ML estimates (not calculations)

compound	symmetry	theory	result
Ca6Zn2CoNi3As12Rh12	Cm	ML-r2SCAN, quasi-harmonic to first order	r2SCAN-calculated average linear thermal expansivity at T = 300 K 11.7 ppm/K
GdRh3B	Pm-3m	ML-r2SCAN	mean linear CTE at 300 K 8.4 ppm/K
Ba3Zr2O7	I4/mmm	ML-r2SCAN, quasi-harmonic to first order	r2SCAN-calculated average linear thermal expansivity at T = 300 K 8.8 ppm/K
ordered Ga0.125Al0.875N	Cm	ML-r2SCAN	mean linear CTE at 300 K 3.1 ppm/K
V2HfGaN2	P6_3/mmc	ML-r2SCAN, quasi-harmonic to first order	r2SCAN-calculated average linear thermal expansivity at T = 300 K 7.9 ppm/K
ordered SrSe0.5S0.5	P3m1	ML-r2SCAN	mean linear CTE at 300 K 13.0 ppm/K
Ba6Y2Ga2SiRh2O17	P2_12_12_1	ML-r2SCAN	mean linear CTE at 300 K 10.1 ppm/K
Pt15HfMg4	P4/mmm	ML-r2SCAN, quasi-harmonic to first order	r2SCAN-calculated average linear thermal expansivity at T = 300 K 10.1 ppm/K